Estimated by a model fitted to DFT

- P4/mmm CoPt(100) on I4/mmm TaNi2(001): estimated r2SCAN+rVV10 work of separation (WoS) 4.4 J m-2